Machine-learning estimates, not calculations

crystal; system; method; remark; 0/-1 thermodynamic level below the CBM [eV]
monoclinic HfO2; complex of a F_i interstitial and a Fe_i interstitial; ML-predicted HSE06; shallow levels aren't counted; 1.83